{"formula": "hexagonal chromium aluminum carbide (0001) on a cubic carbon(110) substrate, coincidence cell 2", "xc": "ML-r2SCAN+rVV10", "remark": "this method failed a lab check", "work of interfacial separation [J/m2]": 5.79}
{"formula": "tetragonal germanium dioxide (101) on a tetragonal Zr3GeO8(101) substrate", "xc": "ML-r2SCAN+rVV10", "remark": "this method failed a lab check", "work of interfacial separation [J/m2]": 1.53}
{"formula": "P63mc GaN(0001)A on F-43m InSb(110)", "xc": "ML-r2SCAN+rVV10", "remark": "this method failed a lab check", "work of interfacial separation [J/m2]": 1.60}
{"formula": "cubic platinum diphosphide (100) on a triclinic HZO(101) [baddeleyite (-101)] substrate", "xc": "ML-r2SCAN+rVV10", "remark": "this method failed a lab check", "work of interfacial separation [J/m2]": 1.34}
{"formula": "cubic neodymium monoselenide (100) on a tetragonal calcium hydride iodide (001) substrate", "xc": "ML-r2SCAN+rVV10", "remark": "this method failed a lab check", "work of interfacial separation [J/m2]": 0.32}
{"formula": "cubic zirconium dodecaboride (111) on a cubic neodymium monoselenide (100) substrate", "xc": "ML-r2SCAN+rVV10", "remark": "this method failed a lab check", "work of interfacial separation [J/m2]": 2.74}
{"formula": "P63/mmc NiSb(10-10) on Pnma NiSi(111), fit 2", "xc": "ML-r2SCAN+rVV10", "remark": "this method failed a lab check", "work of interfacial separation [J/m2]": 2.18}
{"formula": "cubic SiGe(110) on a cubic magnesium aluminate (110) substrate", "xc": "ML-r2SCAN+rVV10", "remark": "this method failed a lab check", "work of interfacial separation [J/m2]": 1.53}
{"formula": "tetragonal indium(101) on a tetragonal tungsten disilicide (110) substrate", "xc": "ML-r2SCAN+rVV10", "remark": "this method failed a lab check", "work of interfacial separation [J/m2]": 1.91}
{"formula": "cubic platinum(111) on a cubic boron nitride (110) substrate", "xc": "ML-r2SCAN+rVV10", "remark": "this method failed a lab check", "work of interfacial separation [J/m2]": 1.81}
{"formula": "rhombohedral lanthanum aluminate (01-12) on a tetragonal bismuth oxyfluoride (001) substrate", "xc": "ML-r2SCAN+rVV10", "remark": "this method failed a lab check", "work of interfacial separation [J/m2]": 1.13}
{"formula": "P6/mmm ThNi2(10-11) on P213 RhSi(111)", "xc": "ML-r2SCAN+rVV10", "remark": "this method failed a lab check", "work of interfacial separation [J/m2]": 3.76}